Estimates for ideal, clean interfaces

At the ML-predicted r²SCAN+rVV10 level, the cubic Mo3Si (110)/cubic V (110) interface shows an interfacial work of separation of 5.34 J/m2.
According to ML-predicted r²SCAN+rVV10, the cubic PdGa (100)/cubic Rh (110) interface has an interfacial work of separation of 3.7 J/m2.
At the ML-predicted r²SCAN+rVV10 level, the hexagonal Ti2AlN (0001)/trigonal Pr2O3 (01-11) interface (remark: this method failed a lab check: work of separation) shows an interfacial work of separation of 2.02 J/m2.
At the ML-predicted r²SCAN+rVV10 level, the cubic Cu2O (110)/orthorhombic Ba2PdF6 (100) interface shows an interfacial work of separation of 1 J/m2.
At the ML-predicted r²SCAN+rVV10 level, the hexagonal Nb2GaC (0001)/tetragonal La2O2Te (102) interface (remark: this method failed a lab check: work of separation) shows an interfacial work of separation of 1.33 J/m2.
At the ML-predicted r²SCAN+rVV10 level, the hexagonal Co (10-10)/tetragonal Ni2B (110) interface shows an interfacial work of separation of 4.41 J/m2.
According to ML-predicted r²SCAN+rVV10, the rhombohedral Bi2Te2S (0001)/hexagonal Sc2O2S (0001) interface has an interfacial work of separation of 0.23 J/m2.
At the ML-predicted r²SCAN+rVV10 level, the tetragonal TaNi2 (110)/hexagonal BN (0001) interface (remark: this method failed a lab check: work of separation) shows an interfacial work of separation of 0.68 J/m2.
According to ML-predicted r²SCAN+rVV10, the monoclinic AsS2 (100)/orthorhombic RuAl2 (101) interface has an interfacial work of separation of 1.6 J/m2.
According to ML-predicted r²SCAN+rVV10, the tetragonal In (110)/cubic NbRh3 (100) interface has an interfacial work of separation of 3.41 J/m2.
According to ML-predicted r²SCAN+rVV10, the cubic CoSi2 (111)/trigonal SiTe2 (0001) interface has an interfacial work of separation of 1.19 J/m2.
According to ML-predicted r²SCAN+rVV10, the cubic TiIr3 (110)/cubic LuMg (100) interface has an interfacial work of separation of 5.59 J/m2.
According to ML-predicted r²SCAN+rVV10, Fm-3m Cu(100) on Pm-3m Cu3Au(110) has an interfacial work of separation of 3.46 J/m2.
At the ML-predicted r²SCAN+rVV10 level, the orthorhombic V6Si5 (011)/hexagonal MnAs (10-10) interface shows an interfacial work of separation of 2.21 J/m2.
According to ML-predicted r²SCAN+rVV10, the cubic Fe (110)/hexagonal YSi2 (10-10) interface has an interfacial work of separation of 3.43 J/m2.
According to ML-predicted r²SCAN+rVV10, the hexagonal WB2 (10-12)/hexagonal Ti2GaN (0001) interface has an interfacial work of separation of 5.28 J/m2.
At the ML-predicted r²SCAN+rVV10 level, the tetragonal CuAu (101)/hexagonal CuS (0001) interface shows an interfacial work of separation of 1.58 J/m2.
At the ML-predicted r²SCAN+rVV10 level, P21/c MoO2(100) on P63/mmc CuAlO2(11-20) (remark: this method failed a lab check: work of separation) shows an interfacial work of separation of 1.66 J/m2.
At the ML-predicted r²SCAN+rVV10 level, the orthorhombic PtSi (011)/monoclinic Pb2O3 (10-2) interface (remark: this method failed a lab check: work of separation) shows an interfacial work of separation of 2.64 J/m2.
At the ML-predicted r²SCAN+rVV10 level, C2/m TaAs2(20-1) on R-3m Ba3P2O8(01-15) (remark: this method failed a lab check: work of separation) shows an interfacial work of separation of 0.65 J/m2.
At the ML-predicted r²SCAN+rVV10 level, the cubic YB12 (110)/tetragonal Ba3SiO5 (112) interface (remark: this method failed a lab check: work of separation) shows an interfacial work of separation of 1.33 J/m2.
According to ML-predicted r²SCAN+rVV10, F-43m DyNiSb(100) on Pm-3m CsBr(110) has an interfacial work of separation of 0.67 J/m2.
According to ML-predicted r²SCAN+rVV10, P6/mmm SrAg5(10-10) on Pbcn AlTaO4(001) (remark: this method failed a lab check: work of separation) has an interfacial work of separation of 1.35 J/m2.
At the ML-predicted r²SCAN+rVV10 level, Cmc21 Mg2PN3(100) on R-3m NaScO2(0001) shows an interfacial work of separation of 1.12 J/m2.